Surrogate-model predictions for known or invented materials (not first-principles results).

| Compound | Space group | System | Theory | Remark | Result |
|---|---|---|---|---|---|
| a-Al₀.₅₅Ta₀.₄₁Y₀.₀₄O₁.₉₁ | - | - | ML-r²SCAN with HSE06's shift | a learned potential made the glass; this method failed a lab check | predicted Tauc gap 4.95 eV |
| amorphous Hf87Ti10Ta3 oxide | - | - | ML-r2SCAN | a learned potential made the glass | static dielectric constant 19.9 |
| orthorhombic Ba₂YGaTe₅ | #36 | point defect Si_Ga | ML-HSE06 | further charges may be stable | transition level above valence band (+1/0) 0.81 eV |
| P2₁2₁2₁ KAs(001) on top of R3̄m Sr₃V₂O₈(0001) | - | - | ML-r²SCAN+rVV10 | this method failed a lab check | work of separation 0.63 J/m² |
| Cd8Ga7SbP8S8 | P-1 | - | ML-r2SCAN | - | electronic permittivity by r2SCAN 7.98 |
| CaZrN2 | R-3m | - | ML-r2SCAN | - | electronic permittivity 8.5 |
| cubic Hf₂Pt₁₁ | #217 | - | ML-r2SCAN | - | phonon-limited resistivity at 300 K 41.1 μΩ cm |
| bilayer AgInAs2Se6 | - | - | ML-r²SCAN+rVV10 | this method failed a lab check | work of separation 0.281 J/m² |
| orthorhombic IrPd₄PtAu₄ | #65 | - | ML-r2SCAN | - | formation energy 0.03 eV per atom |
| amorphous silicon aluminum boron oxynitride (Si₀.₇₇Al₀.₁₆B₀.₀₇O₀.₆₁₄N₀.₈₄₈) | - | - | ML-r²SCAN+rVV10 | a learned potential made the glass | density 2.81 g/cm³ |
| Ac8Si5ON14 | P-1 | - | ML-HSE06 | - | predicted band gap 3.29 eV |
| CaHg2Sb2 | I41/amd | - | ML-r²SCAN+rVV10 | - | mean linear thermal expansion at 300 K 16.1 ppm/K |